Estimates from a network trained on simulations for real and hypothetical materials:

ML-r2SCAN run on NbV₅Sn₂ [P4̄m2, No. 115], (001) slab finished: γ_surf = 1.96 J m-2
ML-r2SCAN run on a-Fe₆₆B₂₄P₁₀ (at.%) (remark: a learned potential made the glass; the modulus is about 15% above a fully relaxed glass's) finished: modulus of elasticity = 185 GPa
ML-HSE06 with spin–orbit coupling run on AlAs0.375P0.625/GaAs on GaAs0.1875P0.8125(001) (remark: this method failed a lab check) finished: valence band offset E_v(AlAs₀.₃₇₅P₀.₆₂₅) − E_v(GaAs) = -1.00 eV
ML-r2SCAN run on zirconium monogermanide [Pnma, No. 62], (001) slab finished: r2SCAN-calculated adsorption energy E_ads for OH = -1.38 eV
ML-r2SCAN+rVV10 run on Ba22SiGe14P30 [P-1], (010) surface finished: γ_surf = 0.71 J m-2
ML-r2SCAN+rVV10 run on rhombohedral KLaO₂(0001)/cubic Rb₂O(111) stack (remark: this method failed a lab check) finished: ideal work of separation = 0.78 J m-2
an ML model of a dielectric-dependent hybrid with spin–orbit coupling run on interface of β-Al₀.₅Ga₁.₅O₃ with β-Al₀.₅In₀.₅GaO₃ (substrate: β-Al₀.₅In₀.₂₅Ga₁.₂₅O₃(010)) (remark: this method failed a lab check) finished: valence band offset E_v(β-Al₀.₅Ga₁.₅O₃) − E_v(β-Al₀.₅In₀.₅GaO₃) = -0.13 eV
ML-RPBE run on FeCo₁₀Al₉ [I4/m, No. 87], (001) slab finished: DFT-RPBE OH adsorption energy = -0.63 eV
ML-r2SCAN+U+rVV10 run on TiO(NbO3)2 [P42/mnm] finished: predicted E_gap = 2.14 eV
ML-r2SCAN run on LiSn2BS4 [I-42m] finished: high-frequency dielectric constant = 9.0
ML-r2SCAN+rVV10 with HSE06 band edges run on monolayer ZrNCl on 1T-TaSe2 (remark: this method failed a lab check) finished: n-type Schottky barrier height = 0.43 eV
ML-r2SCAN run on RuTaO4 [C2/m], neutral O vacancy, O-rich finished: E_form = 4.32 eV
ML-r2SCAN run on Fe6Zn2Ru8O27 [C2] finished: predicted E_gap = 0.04 eV
ML-r2SCAN run on crystalline V₃Zr/amorphous HfO₂ interface (remark: a learned potential made the glass; this method failed a lab check) finished: effective work function = 3.59 eV
ML-r2SCAN run on Ti₃Ga/amorphous HfSiO₄ interface, with 7 O/nm² at the interface (remark: a learned potential made the glass; this method failed a lab check) finished: effective work function = 4.14 eV
ML-r2SCAN+U and HSE06 run on YMnLuO₅ [Cm, No. 8] finished: static dielectric constant κ = 15.6
ML-r2SCAN with HSE06 band edges run on LiLaO₂ [P2₁/c, No. 14], Zr_{La} center, at the defect's most favorable μ limit (remark: further charges may be stable) finished: formation energy (E_F = E_g/2) = -0.10 eV
ML-r2SCAN+rVV10 run on Te₁₃H₁₆Br₂O₄ [P1̄, No. 2] finished: hole eff. mass = 1.60 m_0
ML-r2SCAN with HSE06 band edges run on ScGaHfO₅ [Cmc2₁, No. 36], Hfᵢ center, at the defect's most favorable μ limit (remark: further charges may be stable) finished: formation energy (E_F = E_g/2) = 2.01 eV
ML-r2SCAN run on crystalline NbVC2 on amorphous Al2O3 (remark: a learned potential made the glass; this method failed a lab check) finished: effective work function = 4.21 eV
ML-r2SCAN+rVV10 run on amorphous W39S34Te27 (remark: a learned potential made the glass) finished: modulus of elasticity = 55 GPa
ML-r2SCAN+rVV10 with HSE06 band edges run on CrMnLu₂Te₄ [I4̄, No. 82], Teᵢ center (remark: further charges may be stable) finished: (+1/0) level relative to the valence band maximum = 0.24 eV
ML-r2SCAN+rVV10 run on non-crystalline Al₂O₃–ZrO₂–SiO₂ (75.4 mol% Al₂O₃, 15.8 mol% ZrO₂, 8.8 mol% SiO₂) (remark: a learned potential made the glass) finished: mass density ρ_m = 3.40 g/cm³
ML-r2SCAN run on Ba₃Te₄O₁₁ [P1̄, No. 2], 300 K finished: lattice thermal conductivity κ_pure of isotopically pure material = 0.75 W/(m·K)